Provenance: each value below was estimated by a machine-learned model emulating the named method, and none was calculated or measured. Some random noise has been added.

Going by estimated HSE06, the trapping energy (energy released when the neutral cluster binds one more neutral interstitial) for an extra Cl atom between lattice sites added to the As4V cluster in silicon should be 1.3 eV.
Q: What is the estimated r2SCAN work of separation (relaxed, with the impurity staying on whichever surface gives the lower energy) for Ir(111) deposited over Ti impurities at 7.7e14 cm⁻² on Na2O(111) (antifluorite structure) (remark: not checked against measurements)? A: 1.6 J/m2.
Estimated r2SCAN predicts the best-site segregation energy (interface minus semiconductor interior) for interstitial Al at the interface of SiGe(110) with an overlayer of NbSi2 (remark: an idealized interface) to be -2.93 eV.
The neutral-state binding energy obtained with estimated HSE06 for the first-neighbour pair formed by the Cl interstitial and O occupying one Te site in zinc-blende CdTe is 0.7 eV.
We consider an interstitial vanadium atom at the Si(110) face beneath a layer of Ta3Sn (remark: an idealized interface), for which the estimated r2SCAN segregation energy (minimum dopant energy over interface sites minus its energy within the semiconductor) is about -2.54 eV.
Entry for TiSi-ended Ti5Si3(0001) (Mn5Si3 structure) coated with Al(111), with 12.5 atoms of B per square nanometre at the boundary (remark: not checked against measurements): estimated r2SCAN work of separation (relaxed separated slabs minus the joined interface, per unit area, with the impurity on its preferred side) = 2.37 J/m².
With estimated HSE06, the pair dissociation energy (energy needed to split the neutral pair into isolated neutral defects) for the Au interstitial and one Mn atom in an interstitial position side by side in 3C-SiC is about 2.3 eV.
Result for a single Ta atom replacing Cd immediately neighbouring In on the Cd sublattice in zinc-blende CdTe, estimated HSE06 level, binding energy (separated minus paired, all defects neutral): 0.42 eV.
Evaluating the binding energy (separated minus paired, all defects neutral) for the Mn_i defect immediately neighbouring a single Pd atom replacing Al in LaAlO3 (R-3c) with estimated HSE06 gives about 2.9 eV.
